Machine-learning estimates, not calculations

When P4/nmm InBi(001) on top of Cmc2_1 Mg2PN3(100) is calculated with surrogate r²SCAN+rVV10 (remark: this method failed a lab check: work of separation), the ideal work of separation is 0.48 J/m2.

When I-42d AgGaTe2(110) on top of Pnma TaVO5(100) is calculated with surrogate r²SCAN+rVV10, the ideal work of separation is 0.22 J/m2.

When Fm-3m Cs2GeF6(111) on top of Pn-3m Cu2O(111) is calculated with surrogate r²SCAN+rVV10, the ideal work of separation is 0.24 J/m2.

When R-3m KYS2(10-14) on P-3m1 CaI2(0001) is calculated with surrogate r²SCAN+rVV10, the ideal work of separation is 0.23 J/m2.

When C2/m Ni3Sn4(20-1) on top of Immm Nb3B4(001) is calculated with surrogate r²SCAN+rVV10, the ideal work of separation is 3.6 J/m2.

When P6/mmm La10Si8O3(10-10) on top of P6_3/mmc Hf(0001) is calculated with surrogate r²SCAN+rVV10, the ideal work of separation is 2.69 J/m2.

We ran surrogate r²SCAN+rVV10 on P6_222 NbGe2(0001) on top of F-43m GaSb(110) (remark: this method failed a lab check: work of separation) and found that its ideal work of separation is 1.35 J/m2.

We ran surrogate r²SCAN+rVV10 on P63/mmc Tc(10-11) on Pmc21 ScAlN2(010) [wurtzite (10-10)] (remark: this method failed a lab check: work of separation) and found that its ideal work of separation is 3.13 J/m2.

When Fm-3m Ag(111) on top of I4/mmm BaO2(110) is calculated with surrogate r²SCAN+rVV10 (remark: this method failed a lab check: work of separation), the ideal work of separation is 0.59 J/m2.

When Cu3Au(111) on B-terminated NbB2(0001) is calculated with surrogate r²SCAN+rVV10 (remark: this method has passed no lab check, and failed one on pairs that react), the ideal work of separation is 3.07 J/m2.

We ran surrogate r²SCAN+rVV10 on Fm-3m ZrN(100) on top of I4/mmm Ba2ZnN2(101) (remark: this method failed a lab check: work of separation) and found that its ideal work of separation is 1.12 J/m2.

We ran surrogate r²SCAN+rVV10 on Cmcm YGe(001) on top of P6_3/m Si3N4(10-10) (remark: this method failed a lab check: work of separation) and found that its ideal work of separation is 2.28 J/m2.